Surrogate-model predictions

{"formula": "P21/c TaON(100) on R-3m NaScO2(10-14)", "xc": "ML-estimated r²SCAN+rVV10", "work of separation [J/m^2]": 0.6}
{"formula": "Ti3O(10-10) [P-31c]/ZrNi3(0001) [P63/mmc] junction", "xc": "ML-estimated r²SCAN+rVV10", "work of separation [J/m^2]": 3.71}
{"formula": "BaO(100) [Fm-3m]/Li2Te(110) [Fm-3m] junction", "xc": "ML-estimated r²SCAN+rVV10", "work of separation [J/m^2]": 0.49}
{"formula": "Zr3Al3C5(0001) [P63/mmc]/AlTi4N3(0001) [P63/mmc] junction", "xc": "ML-estimated r²SCAN+rVV10", "work of separation [J/m^2]": 3.85}
{"formula": "P6422 TaSi2(0001) on Fd-3m SrPd2(111)", "xc": "ML-estimated r²SCAN+rVV10", "work of separation [J/m^2]": 2.5}
{"formula": "YMg(110) [Pm-3m]/CrO2(100) [P42/mnm] junction", "xc": "ML-estimated r²SCAN+rVV10", "work of separation [J/m^2]": 4.13}
{"formula": "P-3m1 TiTe2(0001) on R3m NiS(11-20)", "xc": "ML-estimated r²SCAN+rVV10", "work of separation [J/m^2]": 0.36}
{"formula": "BaNb7O9(001) [P4/mmm]/Ta2C(0001) [P-3m1] junction", "xc": "ML-estimated r²SCAN+rVV10", "work of separation [J/m^2]": 2.07}
{"formula": "AgGaTe2(101) [I-42d]/CsCuO(110) [Cmcm] junction", "xc": "ML-estimated r²SCAN+rVV10", "work of separation [J/m^2]": 0.34}
{"formula": "P63/mmc Ti(10-10) on Pnma Pd3B(110)", "xc": "ML-estimated r²SCAN+rVV10", "work of separation [J/m^2]": 4.51}
{"formula": "Cu3Au(111) [Pm-3m]/InGaSb2(100) [P-4m2] [zincblende (110)] junction", "xc": "ML-estimated r²SCAN+rVV10", "remark": "this method failed a lab check: work of separation", "work of separation [J/m^2]": 1.37}
{"formula": "TiO2(101) [I41/amd]/CsF(110) [Fm-3m] junction", "xc": "ML-estimated r²SCAN+rVV10", "work of separation [J/m^2]": 0.71}